# Approximate values from a learned model for possibly hypothetical materials (not first-principles results)

Calculations on SmRu3Si2 [P6/mmm] with ML-DFT (r2SCAN) yield a resistivity times mean free path of 12.0 ×10⁻¹⁶ Ω m².

Calculations on V8CrTl2 [C2/m] with ML-DFT (r2SCAN) yield a resistivity times mean free path of 32.3 ×10⁻¹⁶ Ω m².

Calculations on Sr16Zn3FeAu4 [C2/m] with ML-DFT (r2SCAN) yield a resistivity times mean free path of 47.6 ×10⁻¹⁶ Ω m².

With ML-DFT (r2SCAN), we obtain for Ba2Au4MgSn3 [P-4m2] a resistivity times mean free path of 20.0 ×10⁻¹⁶ Ω m².

Calculations on Ca3Pt4Cd8 [Fm-3m] with ML-DFT (r2SCAN) yield a resistivity times mean free path of 20.4 ×10⁻¹⁶ Ω m².

With ML-DFT (r2SCAN), we obtain for Hf2Rh3Sn [P-3m1] a resistivity times mean free path of 16.6 ×10⁻¹⁶ Ω m².

With ML-DFT (r2SCAN), we obtain for YPd2AlC [P2/m] a resistivity times mean free path of 13.5 ×10⁻¹⁶ Ω m².

Calculations on Pt5GaIn [P4/mmm] with ML-DFT (r2SCAN) yield a resistivity times mean free path of 10.4 ×10⁻¹⁶ Ω m².

Calculations on Ba2Pt6GaGe [C2/m] with ML-DFT (r2SCAN) yield a resistivity times mean free path of 29.6 ×10⁻¹⁶ Ω m².

With ML-DFT (r2SCAN), we obtain for MnC3 [Immm] a resistivity times mean free path of 56.9 ×10⁻¹⁶ Ω m².

Calculations on SmMg3P [P4/nmm] with ML-DFT (r2SCAN) yield a resistivity times mean free path of 22.6 ×10⁻¹⁶ Ω m².

With ML-DFT (r2SCAN), we obtain for La2ScPd4Ga3 [P-4m2] a resistivity times mean free path of 16.6 ×10⁻¹⁶ Ω m².